- La<sub>6</sub>S in P-1, no. 2, S and La on each other's sites, charge: 0: ML-DFT-r2SCAN energy to exchange two nearby atoms 2.5 eV
- amorphous Se<sub>77</sub>Ge<sub>15</sub>S<sub>8</sub>: ML-r2SCAN with HSE06's shift (remark: a learned potential made the glass; this method failed a lab check) estimated Tauc gap 1.7 eV
- YNp<sub>14</sub>Ga<sub>7</sub>Ge<sub>14</sub>C<sub>7</sub> (10-1) in P1, no. 1: an ML model of the study of adsorption in HSE06+D4 (starting from r2SCAN's structures) adsorption energy of COOH by HSE06+D4 -1.6 eV
- Ag<sub>2</sub>ScF<sub>5</sub> in Pnma, no. 62: ML-DFT-r2SCAN mean electron mass 0.6 m_e
- amorphous B<sub>2</sub>O<sub>3</sub>-Al<sub>2</sub>O<sub>3</sub>-ZnO (molar ratio 43.5:30.4:26.1): ML-DFT-r2SCAN (remark: a learned potential made the glass) static dielectric constant 6.4
- Ba2InBi2 in Cmc21: ML-DFT-HSE06 estimated band gap 0.0 eV
- Sc on amorphous ZrO2 with 2 O/nm² between them: ML-DFT-r2SCAN (remark: a learned potential made the glass; this method failed a lab check) effective work function 3.5 eV
- Y<sub>6</sub>Pt<sub>5</sub>Au (100) in Cmmm, no. 65: ML-DFT-r2SCAN surface energy 1.1 J/m2
- Cs2PbO2 in P-1, Ni on Pb's site: an ML model of the study of a defect (r2SCAN+rVV10, against HSE06's band edges, with one trapped carrier's self-interaction removed) (remark: further charges may be stable) defect's formation energy in mid-gap, under the growth that favours it 1.1 eV
- Cu5Zn4Al in P4/mmm: ML-DFT-r2SCAN plasma frequency 8.5 eV
- NaIrBi (201) in Pnma, no. 62: ML-r2SCAN+rVV10 surface energy 0.7 J/m2
- Sr<sub>5</sub>InPt<sub>7</sub>Au<sub>9</sub> in P-4m2, no. 115: ML-DFT-r2SCAN energy of formation -0.6 eV/atom
- Cr<sub>2</sub>Rh (311) in Fd-3m, no. 227: ML-RPBE adsorption energy of N by RPBE -1.8 eV
- osmium (0001)/dinickel silicide (101) (Co2Si type): ML-r2SCAN+rVV10 (remark: this method failed a lab check) work of separation 4.7 J/m²
- amorphous Se<sub>50</sub>As<sub>33</sub>Te<sub>17</sub>: an ML model of a learned potential density 4.6 g/cm³
- TiIn (110) [P4/mmm] covered by magnesium selenide (100), lattice match 2: ML-r2SCAN+rVV10 (remark: this method failed a lab check) work of separation 1.0 J/m²
- PtGe (10-10) in P6<sub>3</sub>/mmc, no. 194: ML-DFT-PBEsol work function 4.7 eV
- Bi2LaN3 in Immm: ML-DFT-r2SCAN phonon-limited resistivity at 300 K 73 μΩ cm
- ZrAlGe (131) in Cmcm, no. 63: ML-DFT-r2SCAN work function 4.0 eV
- oxygen in copper at 750 K: ML-DFT-r2SCAN free energy of segregation to grain boundaries -0.8 eV
- Mg<sub>3</sub>Zr<sub>4</sub> (12-30) in P6<sub>3</sub>/m, no. 176: ML-DFT-r2SCAN work function 3.7 eV
- monolayer molybdenum diselenide/ruthenium aluminide (110) interface: ML-r2SCAN+rVV10 with HSE06 band edges (remark: this method failed a lab check) electron barrier 0.8 eV
- gallium nitride (10-10)/V<sub>3</sub>Rh interface: ML-r2SCAN with HSE06 band edges (remark: this method failed a lab check) electron barrier 0.7 eV
- bilayer Cr3Te4: ML-r2SCAN+rVV10 (remark: this method failed a lab check) work of separation 0.39 J/m²